compound, space group, case, method, RPBE Ead(OH) [eV]
Hf-Ga-Hg-Rh compound HfGaHgRh, Pmn2_1, (001) slab, ML-RPBE, -0.35